Please note that all values here are machine-learned estimates of the indicated method's results, not actual calculations or measurements. Some random noise has been added.

Note that the estimated r2SCAN+rVV10 relaxed adhesion energy (work per area to split the interface, minimized over which surface keeps the impurity) for the interface between Zn (0001) and MoSi2 (110) containing 14.2 atoms of H per square nanometre (remark: this method has passed no lab check, and failed one on pairs that react) is about 0.93 J m⁻².
[estimated r²SCAN] The segregation energy (minimum dopant energy over interface sites minus its energy within the semiconductor) for a substitutional Mg atom where a-Si0.6Ca0.4O1.16N0.29 meets SiGe (100) (remark: an idealized interface; a learned potential made the glass) is -1.6 eV.
Next is the $\mathrm{P_{B}}$–$\mathrm{Zr_{i}}$ center in hexagonal boron nitride, where estimated HSE puts the complex binding energy for neutral defects (energy released on pairing) at 2.6 eV.
According to estimated r²SCAN, the interface segregation energy for the Sb-on-Si substitution at the interface that SiGe (110) forms with LaSn3 (remark: an idealized interface) equals about -1.25 eV.
If you need the work of separation (relaxed, with the impurity staying on whichever surface gives the lower energy) for the Na (110)/LaAlO3 (10-10) interface with 3.6 atoms/nm² of Mn (remark: not checked against measurements), estimated r²SCAN gives 0.8 J m⁻².
Within estimated HSE, the E_bind (neutral defects, positive = bound) for a platinum–fluorine defect pair (Pt_Ge–F_i) in zinc-blende Si0.5Ge0.5 (No. 216, an ordered alloy) comes to 0.51 eV.
The value we adopt for the estimated HSE association energy (neutral defects, positive if bound) of Ca on Ge's site next to interstitial Pd in diamond-cubic Ge (Fd-3m) is 1.6 eV.
In estimated r²SCAN, the bulk-to-interface transfer energy (dopant energy at the best interface site minus that in the semiconductor) associated with the Se_Si substitutional defect at an interface site in the YAu/Si (110) stack (remark: an idealized interface) is -2.5 eV.
For a defect pair of P substituting for Si and Co in an interstitial position in zinc-blende SiGe (compositionally ordered alloy), the estimated HSE association energy (neutral pair from neutral constituents, positive means attraction) is about 1.0 eV.
The bulk-to-interface segregation energy that estimated r²SCAN assigns to an extra Mo atom between lattice sites at the junction of LuSi and SiGe (100) (remark: an idealized interface) is -1.5 eV.
Using estimated HSE, we find that the binding energy (positive if they attract) (between neutral defects) for interstitial Au next to interstitial Na in rutile GeO2 (P42/mnm) is 2.1 eV.
When a Fe atom occupying a Ge lattice site paired with a Sc atom occupying a Ge lattice site in zinc-blende GeSi (long-range-ordered alloy) is treated with estimated HSE, the binding energy (positive if they attract) (between neutral defects) is about 0.8 eV.
Q: What is the estimated r²SCAN segregation energy per dopant atom for the Cr_i defect where Nb (bcc) meets Si (110) (remark: an idealized interface)? A: -2.6 eV.
For LiF (110) covered first with B at a dose of 7.2e14 cm^-2 and then with Cu (111) (remark: this method failed a lab check: a work of adhesion's change between two substrates), the relaxed interfacial work of separation at the estimated r2SCAN+rVV10 level of theory is 0.7 J m⁻².
Density functional theory with estimated r²SCAN puts the dopant segregation energy (best interface site relative to the semiconductor interior, negative if the interface is preferred) for a substitutional Be atom at the junction of VN (rock salt) and Si (100) (remark: an idealized interface) at -2.3 eV.
